Machine-learning estimates, not calculations

When N on the Si site neighboring Sr on the Si site (N_Si–Sr_Si) in 4H-SiC is calculated with ML-predicted HSE (remark: shallow levels aren't counted), the charge-state transition level (-/0) referenced to the VBM is 1.38 eV.

When Te_i migration in HfO2 (space group Pca21, no. 29) (polar orthorhombic, net charge 0) is calculated with ML-predicted r²SCAN, the migration barrier is 1.14 eV.

We ran ML-estimated HSE on F on O's site next to interstitial Ni in monoclinic ZrO2 (space group P21/c) and found that its E_b (positive = bound) for (F_O–Ni_i)^{2+} formed from F_O^{+} + Ni_i^{+} is -0.16 eV.

When Te on the As site neighboring C at an interstitial site (Te_As–C_i) in GaAs is calculated with ML-HSE, the E_b (positive = bound) for neutral pair from neutral constituents is 0.86 eV.